Output of a DFT surrogate for materials that may not exist:

With ML-DFT (r2SCAN), we obtain for Cu3VRh2 (P4/mmm) an elastic modulus c66 of 99.8 GPa.

Calculations on LaPbSi (Imma) with ML-DFT (r2SCAN) yield an elastic modulus c66 of 31.1 GPa.

Calculations on O8Sr2Zr3 (No. 12) with ML-DFT (r2SCAN) yield an elastic modulus c66 of 27.5 GPa.

With ML-DFT (r2SCAN), we obtain for Y3Ni4Pb2Si2 (Immm) an elastic modulus c66 of 57.0 GPa.

Calculations on OSc3V (No. 63) with ML-DFT (r2SCAN) yield an elastic modulus c66 of 60.8 GPa.

With ML-DFT (r2SCAN), we obtain for Fe2Mo3Ni2 (No. 12) an elastic modulus c66 of 111.9 GPa.

With ML-DFT (r2SCAN), we obtain for AlSn2Y (No. 139) an elastic modulus c66 of 55.8 GPa.

With ML-DFT (r2SCAN), we obtain for Cu4GaSr5 (No. 123) an elastic modulus c66 of 18.1 GPa.

With ML-DFT (r2SCAN), we obtain for As4Ge3Sb (No. 65) an elastic modulus c66 of 26.4 GPa.

Calculations on CsHgBr3 (C2/c) with ML-r2SCAN+rVV10 yield an elastic modulus c66 of 6.9 GPa.

With ML-r2SCAN+rVV10, we obtain for C28H32CdN2O4P2Mo4 (No. 2) an elastic modulus c66 of 8.0 GPa.

Calculations on C6H13I2Fe2HfO11 (No. 9) with ML-r2SCAN+U+rVV10 yield an elastic modulus c66 of 11.1 GPa.